Estimated by a model fitted to DFT

According to ML-predicted HSE06 hybrid DFT, Al on Hf's site next to interstitial Be in monoclinic HfO2 in P21/c (remark: shallow levels aren't counted) has a transition level above valence band (+2/+1) of 0.16 eV.